Estimates, from a fitted model

# ML-estimated band-gap energy [eV]
LiB₉O₁₄ is 7.15
Ba₃Mn₂O₆ is 1.52
BaCdSeF is 2.42
CdPr2Se4 is 1.77
RbInGe₂Se₆ is 2.16
Cs₂SeI₆ is 1.30
KSnAsSe₅ is 1.60
Na5Bi2MoClO8 is 3.40
ZnGaSbTe is 1.29
Rb3Ge (Fm-3m) is 0.95
EuFe2BiO6 is 1.89
TiN₃.₉₅P₀.₀₅O₁₂ is 3.65
SrYCuSe₃ is 2.10
Ge₀.₀₃Si₀.₉₇Cl₂ is 3.82
AgCr₀.₉₅Al₀.₀₅GeTe₄ is 0.25
Al0.45Cd0.26Sb0.74Te0.55 is 1.02
Mn₂W₃O₈ is 1.67
Mg3Er2(PSe4)4 is 1.98
GdMn₀.₉Co₀.₁O₃ is 1.31
tetragonal EuTl₂Ge₄Ir₄ (I-42m, No. 121) is 0.29
Ag₂Ga₈O₁₃ is 3.58
Cd₃H₈C₁₄N₁₀O₆ is 3.65
Na2NiH4S2O10 is 4.95
Eu₃W(FO₂)₃ is 3.10
InGe₀.₇₅Si₀.₂₅S₃ is 2.32
CaBiBrO₂ is 3.45
cubic Y₀.₆Ho₁.₄C₃O₉ (I2₁3, No. 199) is 6.33
MnPS is 1.04
Gd3.2Dy0.8Te3S4 is 1.13
Ag12P4S13 is 2.41
Co₀.₁₁Mo₀.₈₉S₂ is 1.41
Ba4Te2Ga2O5 (P4/mbm) is 2.16